Estimates, from a fitted model

For each compound: ML-estimated bulk modulus [gigapascals]; ML-estimated melting temperature [K]
Zr₆O₅ | 190 2400
Ga₂Ca₉O₁₂ | 120 2300
SrN2Se0.01O5.99 | 33.7 880
BaAsO₂Br | 37.2 1100
ZrGaTi₃N | 160 1900
ZnI₁.₉Br₀.₁O₆ | 25.0 690
YbRh | 117 1700
Pd₀.₈₆Ir₀.₁₄ | 207 1700
Rb2SF6 | 16.2 610
Co₃SrRb₃Br₁₁ | 14.9 750
NaBaV3Al2O12 | 76 1400
holmium(III) telluride (Ho₂Te₃) [Ia3̄, cubic] | 43.4 1900
Mn0.32Zn0.68SO3 | 49.1 960
GaP₀.₅Sb₀.₅ | 73 1100
TiAg₁.₇Cu₀.₃ | 115 1300
Co₂LaO₅ | 145 1700
PBTa | 230 2300
CdZrF₆ | 21.6 1200
CRe₃ | 394 2900
Zn2Y3Sb3O14 | 167 1900
HgRb₂H₂I₄O | 12.4 550
Er₂SrGe₂ | 62 1900
MnK₂F₃ | 41.9 1100
ZnC₂S₂N₂ | 14.4 560